Crystal & Space group & System & Method & Result \\
\hline
Ag1 As1 Ge1 Ni1(0001) surface & R-3m & - & an ML model of the study of adsorption in HSE06 (starting from r2SCAN's structures) & DFT-HSE06 adsorption energy of atomic sulfur 0.19 eV \\
B2 I5 Pr1(100) surface & P4/mmm & - & ML-RPBE & Ead of C using RPBE 4.39 eV \\
Cu17 Mn7 Sn8(110) surface & Fm-3m & - & ML-RPBE & Ead of C using RPBE 2.53 eV \\
Fe1 Ge1(210) surface & Pnma & - & ML-DFT (r2SCAN) & energy of oxygen adsorption with the regularized-restored SCAN (r²SCAN) functional -0.09 eV \\
Ag1 Be1 Cu3 Y1(02-21) surface & R3m & - & ML-RPBE & Ead of H using RPBE -0.53 eV \\
CuGe & Pnma & (011) surface & ML-RPBE & Ead of H using RPBE 0.14 eV \\
As2 Ca2 S5(101) surface & Cc & - & ML-RPBE & adsorption energy of OH calculated with the RPBE functional 0.25 eV \\
Al2 Fe1 Li1(111) surface & Fm-3m & - & ML-RPBE & Ead of H using RPBE -0.37 eV \\
Co2 Fe1 Rh1(101) surface & P4/mmm & - & ML-RPBE & Ead of H using RPBE -0.42 eV \\
As4 W5(312) surface & I4/m & - & ML-DFT (r2SCAN) & energy of hydrogen adsorption with the regularized-restored SCAN (r²SCAN) functional -0.45 eV \\
Ir3 W1 Y2(10-17) surface & R-3m & - & an ML model of the study of adsorption in HSE06+D4 (starting from r2SCAN's structures) & HSE06+D4 adsorption energy of sulfur -3.48 eV \\
Cu3 Si2 Sr1(001) surface & Cmcm & - & an ML model of the study of adsorption in HSE06+D4 (starting from r2SCAN+rVV10's structures) & HSE06+D4 adsorption energy of hydrogen -0.60 eV \\
Cu2 Hg2 O5(100) surface & I41/a & - & ML-RPBE & Ead of C using RPBE 2.83 eV \\
Fe1 Hf1 Ru2(112) surface & Pmmm & - & ML-RPBE & Ead of N using RPBE -1.09 eV \\
Ga1 Ir3 O8(105) surface & Immm & - & ML-RPBE & Ead of Cl using RPBE -0.42 eV \\
Hf1 In1 Sc1(110) surface & I4mm & - & ML-RPBE & Ead of S using RPBE -3.05 eV \\
Ni1 Sn1 Y1(101) surface & Pnma & - & ML-RPBE & Ead of H using RPBE -0.72 eV \\
H1 In3 Pt10 Sr2 Th1(11-20) surface & R3 & - & ML-RPBE & adsorption energy of CO calculated with the RPBE functional -1.39 eV \\
As3 Cu4 N1 Se20 Zr12(100) surface & P4mm & - & ML-RPBE & Ead of O using RPBE -0.09 eV \\
Ba1 Ge2 Hf8 Pd8 Te4(11-20) surface & R-3m & - & ML-DFT (r2SCAN) & energy of hydrogen adsorption with the regularized-restored SCAN (r²SCAN) functional -0.77 eV \\
Bi6 In1 Ni5 Rh2(001) surface & Pmma & - & an ML model of the study of adsorption in HSE06 (starting from r2SCAN's structures) & DFT-HSE06 adsorption energy of atomic hydrogen -0.15 eV \\
Pt12Ge5 & P4/n & (001) surface & ML-BEEF-vdW, on RPBE's structures & H adsorption energy (BEEF-vdW) -0.29 eV \\
Co1 Ru1 Tc2(001) surface & Pmmn & - & ML-RPBE & Ead of N using RPBE -0.97 eV \\
Cr8 Pu1(001) surface & I4/mmm & - & ML-RPBE & Ead of H using RPBE -0.57 eV \\